Sr₃LaVCuN₅ (C2); ML-r2SCAN shifted to the HSE06 gap; direct absorption onset at α = 10 μm⁻¹: 2.37 eV
CaGdO3 (P21/c); ML-r2SCAN shifted to the HSE06 gap; direct absorption onset at α = 10 μm⁻¹: 4.76 eV
MgSn(PO₄)₂ (C2/m); ML-r2SCAN shifted to the HSE06 gap; direct absorption onset at α = 10 μm⁻¹: 6.73 eV
thallium lead trichloride (Cmcm); ML-r2SCAN shifted to the HSE06 gap + SOC; direct absorption onset at α = 10 μm⁻¹: 3.79 eV
C₄H₁₀S (P-1); ML-r2SCAN+rVV10 shifted to the HSE06 gap; direct absorption onset at α = 10 μm⁻¹: 6.47 eV
K₂(OH)Br (P2₁/m); ML-r2SCAN shifted to the HSE06 gap; direct absorption onset at α = 10 μm⁻¹: 6.48 eV
SrHg₂S₃ (P-3m1); ML-r2SCAN+rVV10 shifted to the HSE06 gap; direct absorption onset at α = 10 μm⁻¹: 3.03 eV
BaCdPH (P4/nmm); ML-r2SCAN shifted to the HSE06 gap; direct absorption onset at α = 10 μm⁻¹: 2.77 eV
CrP4O12 (P21); ML-r2SCAN+U shifted to the HSE06 gap; direct absorption onset at α = 10 μm⁻¹: 1.56 eV
VSn₆Mo₂O₁₅ (Pc); ML-r2SCAN+U shifted to the HSE06 gap; direct absorption onset at α = 10 μm⁻¹: 2.07 eV
AuInAl4Se8 (C2); ML-r2SCAN shifted to the HSE06 gap; direct absorption onset at α = 10 μm⁻¹: 3.22 eV
K₁₂HfSe₄O₄ (P1); ML-r2SCAN+rVV10 shifted to the HSE06 gap; direct absorption onset at α = 10 μm⁻¹: 4.06 eV
CdC6O4N2H2 (P21/c); ML-r2SCAN+rVV10 shifted to the HSE06 gap; direct absorption onset at α = 10 μm⁻¹: 4.51 eV
Ca₃Cd₃(PO₄)₄ (C2/c); ML-r2SCAN shifted to the HSE06 gap; direct absorption onset at α = 10 μm⁻¹: 6.91 eV
TlBaF₅ (C2/c); ML-r2SCAN shifted to the HSE06 gap; direct absorption onset at α = 10 μm⁻¹: 5.66 eV
HfIrSb (F-43m); ML-r2SCAN+rVV10 shifted to the HSE06 gap; direct absorption onset at α = 10 μm⁻¹: 2.60 eV
Mg₃Te₂Se (Cc); ML-r2SCAN+rVV10 shifted to the HSE06 gap; direct absorption onset at α = 10 μm⁻¹: 4.24 eV
Tl2CrO4 (P21); ML-r2SCAN shifted to the HSE06 gap; direct absorption onset at α = 10 μm⁻¹: 3.45 eV
Mg₆MnS₈ (Fm-3m); ML-r2SCAN+U shifted to the HSE06 gap; direct absorption onset at α = 10 μm⁻¹: 2.51 eV
RbLiNb₂Te₄ (Fmm2); ML-r2SCAN shifted to the HSE06 gap; direct absorption onset at α = 10 μm⁻¹: 1.40 eV
Ag₂MgGeS₄ (P-42m); ML-r2SCAN shifted to the HSE06 gap; direct absorption onset at α = 10 μm⁻¹: 3.12 eV
KCaHgSb (F-43m); ML-r2SCAN+rVV10 shifted to the HSE06 gap; direct absorption onset at α = 10 μm⁻¹: 1.33 eV
CrTaO₅ (C2/c); ML-r2SCAN+U shifted to the HSE06 gap; direct absorption onset at α = 10 μm⁻¹: 2.71 eV
La2TiP2N6 (R-3m); ML-r2SCAN shifted to the HSE06 gap; direct absorption onset at α = 10 μm⁻¹: 3.00 eV